Crystal  Space group  Case  Method  Remark  Result
Zr  #194  dilute Ti dopant  ML-r2SCAN meta-GGA  -  impurity solution energy relative to its pure element 0.26 eV
BaZrxTi1−xO3 (x = 0.75)/SrxPb1−xSnO3 (x = 0.5), coherently strained to (001)-oriented Ba0.5Sr0.5TiO3  -  -  an ML model of a dielectric-dependent hybrid with spin–orbit coupling  this method failed a lab check  conduction-band offset (Sr0.5Pb0.5SnO3 minus BaZr0.75Ti0.25O3) -0.32 eV
(010)-oriented SnAg2NaKS4 surface  #15  -  ML-r2SCAN+rVV10  -  γ_surf 0.42 J/m^2
Nb3Au2 contact to InGaP2(110)  -  -  ML-r2SCAN meta-GGA  -  interface energy E_int 0.23 J/m^2
amorphous silicon-nitrogen (88 at.% Si and 12 at.% N, 2.189 g/cm3)  -  -  ML-r2SCAN+rVV10  a learned potential made the glass  ΔEf 0.09 eV atom⁻¹
TiB2  P6/mmm  (10-11) surface  ML-RPBE  -  RPBE adsorption energy of OH -1.29 eV
TmCa2SbO6  #14  -  ML-r2SCAN meta-GGA  -  static dielectric constant κ 17.4
ZnTa4N5  #225  -  ML-r2SCAN meta-GGA  without LO-TO splitting  highest Γ-point phonon frequency 600 cm⁻¹
RbLaIn4I8  P1  -  ML-HSE06 hybrid DFT  -  predicted E_gap 2.71 eV
FeAl2NbYCaO9  #20  temperature: 300  ML-r2SCAN meta-GGA  -  Tr(κL)/3 of the isotopically pure material at 300 K (BTE, r2SCAN functional) 4.0 W/m-K
Ni2C  #58  neutral V_C, μ_C at the C-rich limit  ML-r2SCAN meta-GGA  -  energy of formation 0.15 eV
Fe0.76Hf0.12Nb0.06Ta0.06 glass  -  -  ML-r2SCAN meta-GGA  a learned potential made the glass  density 9.74 g/cc
tetragonal Bi2OS2(001)/hexagonal WSe2(0001) interface  -  -  ML-r2SCAN+rVV10 with HSE06 band edges  -  valence-band offset (Bi2OS2 minus WSe2) -0.40 eV
Tl2La5B8  #166  -  ML-r2SCAN+rVV10  -  predicted E_gap 0.00 eV
trigonal Ag2BaS2(0001)/tetragonal BaTiO3(100) interface  -  -  ML-r2SCAN+rVV10  this method failed a lab check  separation work 0.87 J/m^2
C13H8ClNO3  #2  -  ML-r2SCAN+rVV10  -  Tr(κL)/3 of the isotopically pure material at 300 K (BTE, r2SCAN functional) 1.72 W/m-K
Sr3K3Sb2As  #2  -  ML-r2SCAN+rVV10  -  effective mass of electrons 0.232 m_e
SrCa7Ni16As16  P2/m  As and Ni on each other's sites, charge: 0  ML-r2SCAN meta-GGA  -  formation energy of a close antisite pair 1.90 eV
2L-TlSiTe3  -  -  ML-r2SCAN+rVV10  this method failed a lab check  interfacial work of separation 0.307 J/m^2
(110)-oriented BiZnTl2 surface  #57  -  ML-r2SCAN+rVV10  -  γ_surf 0.45 J/m^2
Mg3PtO8B2  #12  -  ML-r2SCAN+U  without LO-TO splitting  highest Γ-point phonon frequency 1480 cm⁻¹
Zn5PtLa2  #63  -  ML-r2SCAN meta-GGA  -  formation energy from the elements -0.54 eV atom⁻¹
(111)-oriented Si4Pt15Rh2 surface  #43  -  ML-r2SCAN+rVV10  -  work function φ 5.24 eV
Sn(OH)Br  P3  (11-20) surface  ML-r2SCAN+rVV10  -  E_vac − E_VBM 5.91 eV